Values estimated by a neural network for known or invented materials:

| Crystal | Symmetry | Theory | Hole mass [m_e] |
|---|---|---|---|
| Pb3SnO6 | R3, rhombohedral | ML-r²SCAN+rVV10 | 2.13 |